Within ML-r²SCAN, Mo2GaB2 [Pmmn] is found to have a ρλ along the most favorable axis of 9.3 ×10⁻¹⁶ Ω m². Within ML-r²SCAN, CaMgHf₂N₄ [R3̄m] is found to have a stabilisation energy of the hole polaron of 88 meV.